{"formula": "C₃Pd₂₀Si₆", "sg": "No. 225", "xc": "ML-r²SCAN", "resistivity times mean free path [×10⁻¹⁶ Ω m²]": 23}
{"formula": "Zr5V4Ga", "sg": "P4/mmm", "xc": "ML-r²SCAN", "resistivity times mean free path [×10⁻¹⁶ Ω m²]": 25}